Estimates, from a fitted model

Ca4Mg5P6 has an ML-estimated χ of 3.0 eV at room temperature.